Estimates only: a machine-learned model predicted what each named method would give, and no value below is a calculation or measurement. Some random noise has been added.

The binding energy (separated minus paired, all defects neutral) that ML-HSE06 assigns to a complex of Re on the Ge sublattice and substitutional Pd on the Ge site at nearest-neighbour separation in SiGe, ordered as zinc blende (the real alloy is random) is 0.14 eV.
Our ML-HSE06 estimate of the cluster binding energy (isolated neutral vacancy and dopants minus the neutral cluster) for the vacancy-centred BIn3V cluster in Ge (Fd-3m) is 3.3 eV.
Property: neutral complex binding energy; system: Cl at an interstitial site next to the Mn_i defect in Si; ML-HSE06 value: 0.77 eV.
Method: ML-HSE06; property: pair binding energy (energy of the isolated neutral defects minus that of the neutral pair); structure: one N atom in an interstitial position with the F interstitial as its nearest neighbour in Ge (Fd-3m); value: 1.83 eV.
If you need the pairing energy (isolated neutral defects minus neutral pair, positive if bound) for one Na atom in place of a host Ge atom and interstitial Li in adjacent positions in the germanium lattice, ML-HSE06 gives 1.7 eV.
